Surrogate-model predictions

Calculations on Ta_i [+1] in Al2O3 (R-3c) (corundum) with ML-predicted r2SCAN yield an energy barrier for diffusion (excluding formation) of 2.95 eV. Calculations on substitutional Nb on the C sublattice diffusing with a C vacancy in charge state -1 in SiC (3C) with ML-predicted HSE06 yield an energy barrier for diffusion (excluding formation) of 5.16 eV. Calculations on P_i^+1 in La2O3 (hexagonal) with ML-r2SCAN yield an energy barrier for diffusion (excluding formation) of 1.2 eV. Calculations on Cr_i in charge state +2 in Cu2O (Pn-3m) (cuprite) with surrogate r2SCAN yield a migration enthalpy of 0.7 eV. Calculations on interstitial C atoms with charge +4 in ZrO2 (tetragonal) with ML-estimated r2SCAN yield an activation energy for migration of 1.43 eV.